Surrogate-model predictions

SrSiO$_3$(100) (C2/c)/CaCN$_2$(01$\bar{1}$2) (R$\bar{3}$m) junction by surrogate r2SCAN+rVV10 => work of interfacial separation 0.78 J/m²
Hf$_2$Si(211) (I4/mcm)/WSe$_2$(0001) (P6$_3$/mmc) junction by surrogate r2SCAN+rVV10 (remark: this method failed a lab check: work of separation) => work of interfacial separation 0.83 J/m²
CoSi$_2$(111) (Fm$\bar{3}$m)/NbIr(101) (P4/mmm) junction by surrogate r2SCAN+rVV10 => work of interfacial separation 4.02 J/m²
Ti$_2$O$_3$(0001) (R$\bar{3}$c)/Ti$_2$O(0001) (P$\bar{3}$m1) junction by surrogate r2SCAN+rVV10 => work of interfacial separation 3.42 J/m²
BaAg$_2$(011) (Imma)/Ru$_2$B$_3$(10$\bar{1}$0) (P6$_3$/mmc) junction by surrogate r2SCAN+rVV10 => work of interfacial separation 1.91 J/m²
Ta(110) (Im$\bar{3}$m)/Ti$_3$Se$_4$(10$\bar{1}$0) (P6$_3$/m) junction by surrogate r2SCAN+rVV10 => work of interfacial separation 2.19 J/m²
MgAu(100) (Pm$\bar{3}$m)/TaON(11$\bar{1}$) (P2$_1$/c) junction by surrogate r2SCAN+rVV10 (remark: this method failed a lab check: work of separation) => work of interfacial separation 1.85 J/m²
Fd-3m YIr2(110) on Cmcm BaPd(010) by surrogate r2SCAN+rVV10 => work of interfacial separation 2.26 J/m²
Pm-3m NiAl(111) on P21/c BaO2H2(001) by surrogate r2SCAN+rVV10 (remark: this method failed a lab check: work of separation) => work of interfacial separation 1.49 J/m²
Mg$_3$Sb$_2$(10$\bar{1}$1) (P$\bar{3}$m1)/BaGeO$_3$(001) (P2$_1$2$_1$2$_1$) junction by surrogate r2SCAN+rVV10 => work of interfacial separation 0.73 J/m²
Nb$_3$Se$_4$(10$\bar{1}$0) (P6$_3$/m)/Al(100) (Fm$\bar{3}$m) junction by surrogate r2SCAN+rVV10 => work of interfacial separation 1.45 J/m²
Mo$_2$GaC(0001) (P6$_3$/mmc)/Pd$_3$Te$_2$(010) (Cmcm) junction by surrogate r2SCAN+rVV10 => work of interfacial separation 3.44 J/m²
TiS$_2$(0001) (P$\bar{3}$m1)/SiO$_2$(110) (I$\bar{4}$2d) junction by surrogate r2SCAN+rVV10 => work of interfacial separation 0.31 J/m²
Au(001) on Ta2C(01−12) (anti-CdI2 structure) by surrogate r2SCAN+rVV10 (remark: this method has passed no lab check, and failed one on pairs that react) => work of separation (WoS) 3.51 J/m²
Au(110) (Fm$\bar{3}$m)/MgAg(111) (Pm$\bar{3}$m) junction by surrogate r2SCAN+rVV10 => work of interfacial separation 3.06 J/m²
TiSe$_2$(0001) (P$\bar{3}$m1)/TcP$_3$(100) (Pnma) junction by surrogate r2SCAN+rVV10 (remark: this method failed a lab check: work of separation) => work of interfacial separation 0.44 J/m²